Estimates from a network trained on simulations (not calculations)

Zr₃Ti₃SiSnS₈O₈ (space group Cmmm, no. 65)
functional: ML-HSE06, on the structure from r2SCAN+rVV10
high-frequency dielectric constant (HSE06): 6.53

Y₂O₂S (diyttrium dioxide sulfide) (space group Ama2, no. 40)
functional: ML-DFT (r2SCAN)
ε_elec from r2SCAN: 4.75

GeNbO₄ (space group Pna2₁, no. 33)
functional: ML-hybrid DFT (HSE06)
high-frequency dielectric constant ε∞: 5.02

Na₃Ni₆Al(PO₄)₆ (space group R3̄c, no. 167)
functional: ML-DFT (r2SCAN)
high-frequency dielectric constant ε∞: 3.07

RbF (rubidium fluoride) (space group Fm3̄m, no. 225)
functional: ML-r2SCAN and r2SCAN+rVV10
high-frequency dielectric constant ε∞: 2.04

AgAlSnSe₄ (space group I4̄, no. 82)
functional: ML-DFT (r2SCAN)
ε_elec from r2SCAN: 6.94

CaTa₂O₆ (calcium metatantalate) (space group Pnma, no. 62)
functional: ML-DFT (r2SCAN)
ε_elec from r2SCAN: 4.51

BaSrTi₂O₆ (BST 50/50) (space group P4/mmm, no. 123)
functional: ML-r2SCANh
high-frequency dielectric constant ε∞: 5.48

CaGe2O5 (space group Pbam)
functional: ML-DFT (r2SCAN)
ε_elec from r2SCAN: 3.62

RaO₃ (space group Aea2, no. 41)
functional: ML-DFT (r2SCAN)
ε_elec from r2SCAN: 3.00

Sr₂SnMoO₆ (space group Fm3̄m, no. 225)
functional: ML-r2SCAN+U and HSE06
high-frequency dielectric constant ε∞: 4.54

K₇Na₂FePt₇O₁₈ (space group P1̄, no. 2)
functional: ML-hybrid DFT (HSE06)
high-frequency dielectric constant ε∞: 4.55

VGa₃Sb₄ (space group P4̄3m, no. 215)
functional: ML-r2SCAN and r2SCAN+rVV10
high-frequency dielectric constant ε∞: 16.8

SrNd₂Ga₂O₇ (space group P2₁/c, no. 14)
functional: ML-HSE06, on the structure from r2SCAN
high-frequency dielectric constant (HSE06): 3.64

Li₁₂BeCl₁₄ (space group P6₃/m, no. 176)
functional: ML-DFT (r2SCAN)
ε_elec from r2SCAN: 2.63

RbCoSe₂ (space group Pmc2₁, no. 26)
functional: ML-DFT (r2SCAN)
ε_elec from r2SCAN: 7.38

RbLiCeSc₂Se₆ (space group C2/m, no. 12)
functional: ML-r2SCANh
high-frequency dielectric constant ε∞: 5.84

Na₂PbMgO₄ (space group P2/m, no. 10)
functional: ML-DFT (r2SCAN)
high-frequency dielectric constant ε∞: 3.76

CaZnS2 (space group P-4m2)
functional: ML-r2SCANh
high-frequency dielectric constant ε∞: 4.36

ZnPbF₆ (space group Fm3̄m, no. 225)
functional: ML-PBE0
high-frequency dielectric constant ε∞: 2.19

CuZn₃B₆O₁₃ (space group Cm, no. 8)
functional: ML-r2SCAN+U and HSE06
high-frequency dielectric constant ε∞: 3.20

CaInSiN₃ (space group Cc, no. 9)
functional: ML-DFT (r2SCAN)
ε_elec from r2SCAN: 5.13

Sr₅Zr₇Tl₆O₂₂ (space group P2/m, no. 10)
functional: ML-hybrid DFT (HSE06)
high-frequency dielectric constant ε∞: 4.70

NaSi2N3 (space group P61)
functional: ML-DFT (r2SCAN)
ε_elec from r2SCAN: 3.93

Nb₂Cr₂GaWO₁₂ (space group P4/mmm, no. 123)
functional: ML-hybrid DFT (HSE06)
high-frequency dielectric constant ε∞: 5.69

Mg₂GeS₄ (space group I4̄2m, no. 121)
functional: ML-r2SCAN and r2SCAN+rVV10
high-frequency dielectric constant ε∞: 4.18

RbYS₂ (space group R3̄m, no. 166)
functional: ML-DFT (r2SCAN)
high-frequency dielectric constant ε∞: 4.42

BaAcAgTe3 (space group Pnma)
functional: ML-r2SCAN and r2SCAN+rVV10
high-frequency dielectric constant ε∞: 7.23

Sm₂YAu₃Sb₄ (space group I4̄2d, no. 122)
functional: ML-hybrid DFT (HSE06)
high-frequency dielectric constant ε∞: 19.7

KLuMg₆S₈ (space group Fm3̄m, no. 225)
functional: ML-hybrid DFT (HSE06)
high-frequency dielectric constant ε∞: 4.83

AgInSnS₄ (space group I4̄, no. 82)
functional: ML-r2SCANh
high-frequency dielectric constant ε∞: 5.55

CaSnS₂ (space group P2₁/c, no. 14)
functional: ML-hybrid DFT (HSE06)
high-frequency dielectric constant ε∞: 8.2